Rough figures, taken from calculations and perturbed at random.

For reference, the approximate hybrid DFT (HSE06) metastable (+3/+2) thermodynamic transition level above the valence band edge for C on O's site next to C on O's site in HfO2 (Pca21) (remark: a level of C_O–C_O may be missing) is about 1.38 eV.
The segregation energy from bulk Si$_{0.5}$Ge$_{0.5}$ for an interfacial B_Ge or B_Si defect in the Si$_{0.5}$Ge$_{0.5}$/Si(111) heterostructure (1.95 × 10¹⁴ atoms per square centimeter) (remark: the alloy is an ordered stand-in), according to approximate hybrid DFT (HSE06), is about 0.02 eV.
[approximate r2SCAN (VASP, relaxed)] The segregation energy ΔE$_{seg}$ vs. bulk for wide model 9 of the a-Ti$_{0.50}$Si$_{0.50}$/Si interface with S_Si in plane 4 (site 8, 4 Si in the first shell) is about -0.56 eV.
In approximate DFT (r2SCAN), the grain-boundary segregation free energy ΔG$_{seg}$ associated with Ca solute in Ni at 550 K is -1.46 eV.
Here the binding energy for neutral pair from neutral constituents (positive if bound) for Al incorporated on the Hf sublattice next to Si incorporated on the Hf sublattice in monoclinic HfO$_2$ (P2$_1$/c, monoclinic) is given by approximate hybrid DFT (HSE06) as about 0.8 eV.
